Estimates, from a fitted model

For each compound: ML-estimated band gap E_g [electronvolts]; ML-estimated bulk modulus [GPa]
HoFe0.2Cr0.8O3 is 2.36 198
Rb$_{3}$Li$_{2}$AlO$_{4}$ is 4.80 49.2
Y$_{0.1}$Al$_{0.9}$N is 5.06 185
Cs$_{3}$Sb$_{0.4}$Bi$_{1.6}$Cl$_{9}$ is 2.95 14.0
Cu$_{0.08}$Ag$_{0.92}$Cl is 3.02 42.0
Rb$_{3}$Be$_{4}$Pb$_{2}$F$_{15}$ is 5.99 34.3
Sr3SnAs2S8 is 1.78 35.0
Li$_{0.4}$K$_{1.6}$Mn$_{2}$Mo$_{3}$O$_{12}$ is 2.49 37.2
DyH4N3O11 is 4.38 27.9
LiBa$_{7}$Hf$_{4}$B$_{5}$O$_{23}$ is 5.39 110
GdHoMo$_{2}$O$_{9}$ is 3.50 102
V$_{2}$Fe$_{2}$As$_{2}$O$_{11}$ is 1.72 87
CsI$_{0.95}$S$_{0.05}$ is 5.53 12.6
NbPO$_{4}$ is 3.09 60
Dy$_{2}$FeSbO$_{7}$ is 2.33 186
GaScBa2Se5 is 2.03 43.1
Sr$_{2}$YSbO$_{6}$ is 4.14 144
BaO7Si2Zr is 6.21 107
Dy(GaSe$_{2}$)$_{3}$ is 2.14 45.2
Zn$_{3}$GaN$_{3}$ is 1.89 155
CsTi$_{0.2}$W$_{1.8}$O$_{6}$ [Fd$\bar{3}$m, No. 227] is 3.25 86
Rb$_{2}$SnBr$_{3}$F$_{0.18}$Cl$_{2.82}$ is 3.10 12.5
Mn(NCSe)$_{2}$ is 3.85 19.4
Eu$_{3}$As$_{2}$Se$_{8}$ is 1.13 41.6
CsCd$_{2}$AlS$_{4}$ is 3.14 37.0
ZrAg$_{2}$S$_{2}$F$_{2}$O$_{6}$ is 3.53 37.2
Bi2S1.8Se1.2 is 0.56 42.2
Ca$_{3}$S$_{2}$F$_{2}$ is 4.62 67
Ca$_{2}$Bi$_{2}$S$_{5}$ is 1.34 44.0
CaBr$_{1.9}$Cl$_{0.1}$ is 6.61 20.0
AgCdPS$_{3}$ is 2.58 41.2
Al$_{0.9}$CuSb$_{0.1}$S$_{2}$ [I$\bar{4}$2d, No. 122] is 2.87 90